## Ge in Fm-3m, neutral Ge vacancy, Ge-rich
ML-r²SCAN results
defect formation energy: 1.8 eV

## Hf7Sc6NbC2N14 in Cmcm, neutral Hf vacancy, Hf-rich
ML-r²SCAN results
defect formation energy: 5.9 eV

## SrRu2O4 in Pnma, neutral O vacancy, O-rich
ML-r²SCAN results
defect formation energy: 3.7 eV

## Ba2CuAu6In in C2/m, neutral In vacancy, In-rich
ML-r²SCAN results
defect formation energy: 1.1 eV

## MgAl2Te3Se in Aem2, neutral Se vacancy, Se-rich
ML-r2SCAN+rVV10 results
defect formation energy: 3.3 eV

## Sn4Pb9 in Pca2_1, neutral Pb vacancy, Pb-rich
ML-r2SCAN+rVV10 results
defect formation energy: 0.5 eV

## YOF in R-3m, neutral F vacancy, F-rich
ML-r²SCAN results
defect formation energy: 6.7 eV

## MgS in F-43m, neutral S vacancy, S-rich
ML-r²SCAN results
defect formation energy: 4.9 eV

## CaNi2Sn2 in C2/m, neutral Ca vacancy, Ca-rich
ML-r²SCAN results
defect formation energy: 2.9 eV

## Ti16Sn3WO40 in P1, neutral W vacancy, W-rich
ML-r²SCAN results
defect formation energy: 3.2 eV

## CaZnAsF in P4mm, neutral F vacancy, F-rich
ML-r²SCAN results
defect formation energy: 6.4 eV

## Ba7SrCo8O20 in P31m, neutral O vacancy, O-rich
ML-r2SCAN+U results
defect formation energy: 1.8 eV